Estimates, from a fitted model

# ML-estimated lattice constant c [Å]
Cs₀.₈Rb₀.₂HoZnP₂ (P3̄m1) is 11.56
intermetallic LaHfCu₁₁ (I4/mmm) is 6.78
cerium chromium silicide CeCr₂Si₂ (I4/mmm) is 10.17
Sc0.92Tm0.08 (P63/mmc) is 6.42
europium cobalt silicide EuCo₀.₁₇Si₃.₈₃ (I4/mmm) is 7.68
Yb₂H₆Ru₃O₁₂ (R3c) is 8.16
SrFe2As0.26P1.74 (I4/mmm) is 12.08
Nb4Pt0.14Si0.9Ge0.1Sb2 (I4/mcm) is 5.90